Estimated by a model fitted to DFT

Within ML-HSE06, a nearest-neighbor pair of a Sb atom occupying a B site and Re replacing a B atom in cubic BN is found to have an energy gain upon Re_B(0) + Sb_B(+1) → Re_B–Sb_B(+1) of 1.41 eV.
Within ML-predicted HSE06, Hf occupying one Ga site in the first coordination shell of an extra H atom between lattice sites in zinc-blende GaAs is found to have a binding energy (positive if they attract) (Hf_Ga(+1) + H_i(-1) → Hf_Ga–H_i(0)) of 0.86 eV.
Within ML-HSE06, P on C's site next to interstitial Cl in C (Fd-3m) is found to have a pair binding energy (P_C(+1) + Cl_i(+1) → P_C–Cl_i(+2)) of -1.18 eV.
A complex of Sb substituting for Zr and Ti on the Zr site in monoclinic ZrO2 was studied in estimated HSE06 (remark: shallow levels aren't counted), where its ε(+2/+1) above the valence band maximum equals 0.27 eV.